ML-r²SCAN+rVV10 predicts that Ti2N(110) on RuSi(110) (remark: this method failed a lab check) has an interfacial work of separation of 4.65 J/m².
ML-r²SCAN gives tetragonal Li3Zn2CoIr12Ru6 [#123] a compression modulus of 254 GPa.
ML-r²SCAN+rVV10 predicts that Mg6Cu2Ge3PSe12 [Imm2] has a shear modulus μ of 17.1 GPa.
ML-r²SCAN predicts that Pt with S in solid solution (700 K) has a grain boundary segregation free energy of -1.18 eV.